Estimates from a network trained on simulations for materials that may not exist (not first-principles results):

ML-r2SCAN+rVV10 run on GdTeP16Se3S2 [#2] finished: electron effective mass = 1.44 electron masses
ML-r2SCAN meta-GGA run on GaTlRb2O4 [#82] finished: electron effective mass = 0.41 electron masses
ML-r2SCAN+U run on WMnNdKO6 [#4] finished: electron effective mass = 8.1 electron masses
ML-r2SCAN meta-GGA run on NbKF6 [#166] finished: electron effective mass = 19.0 electron masses
ML-r2SCAN meta-GGA run on IrTiSr2F12 [#4] finished: electron effective mass = 32 electron masses
ML-r2SCAN, without spin-orbit coupling, over all directions run on La2Te3 [#71] finished: electron effective mass = 0.45 electron masses
ML-r2SCAN+rVV10 run on ZrCsKTe3 [#11] finished: electron effective mass = 0.98 electron masses
ML-r2SCAN+rVV10 run on Mg10Cd4SnTe16 [Pma2] finished: electron effective mass = 0.30 electron masses
ML-r2SCAN+rVV10 run on AlZn3As3 [#10] finished: electron effective mass = 0.216 electron masses
ML-r2SCAN+rVV10 run on Ce2H2ICl3 [#156] finished: electron effective mass = 33 electron masses
ML-r2SCAN meta-GGA run on TaSrCs2O4F [#129] finished: electron effective mass = 0.65 electron masses
ML-r2SCAN meta-GGA run on Sr2Rb3SbO6 [#12] finished: electron effective mass = 0.42 electron masses
ML-r2SCAN+rVV10 run on C10H10O4Se2 [#2] finished: electron effective mass = 2.62 electron masses
ML-r2SCAN+U+rVV10 run on VS(SeS3)·H2S [#2] finished: electron effective mass = 3.4 electron masses
ML-r2SCAN+rVV10 run on Ga2In2Nd2O9 [#55] finished: electron effective mass = 0.35 electron masses
ML-r2SCAN meta-GGA run on Ca4Li2Si4O13 [#2] finished: electron effective mass = 0.53 electron masses